Rough figures, taken from calculations and perturbed at random

wurtzite GaN in P63mc, Si on Ga's site next to interstitial H by approximate HSE06 -> pairing energy (Si_Ga⁺ + Hᵢ⁺ → (Si_Ga–Hᵢ)²⁺, isolated defects minus complex) -0.54 eV
GaSb-I, Hᵢ-Hᵢ pair by approximate HSE06 -> pairing energy (neutral defects, isolated defects minus complex) 2.57 eV
baddeleyite (ZrO₂), Sc_Zr-N_O pair by approximate HSE06 -> pairing energy (Fermi level at the conduction band minimum, isolated defects minus complex) -0.61 eV
ferroelectric orthorhombic HfO₂, Hᵢ-V_O pair by approximate HSE06 -> pairing energy (V_O²⁻ + Hᵢ⁻ → (V_O–Hᵢ)³⁻, isolated defects minus complex) 0.61 eV
monoclinic Ga₂O₃, Ge_Ga-Cl_O pair by approximate HSE06 -> pairing energy (Cl_O⁺ + Ge_Ga⁺ + 2 e⁻ → (Cl_O–Ge_Ga)⁰, isolated defects minus complex) -0.52 eV
corundum (Al₂O₃), Hᵢ-Zn_Al pair by approximate HSE06 -> pairing energy (Zn_Al⁺ + Hᵢ⁺ → (Zn_Al–Hᵢ)²⁺, isolated defects minus complex) 0.04 eV
4H-SiC in P63mc, O on C's site next to interstitial H by approximate HSE06 -> pairing energy (O_C⁰ + Hᵢ⁻ → (O_C–Hᵢ)⁻, isolated defects minus complex) 0.29 eV
c-Si, Zn_Si-In_Si pair by approximate HSE06 -> pairing energy (In_Si⁰ + Zn_Si⁰ → (In_Si–Zn_Si)⁰, isolated defects minus complex) 1.15 eV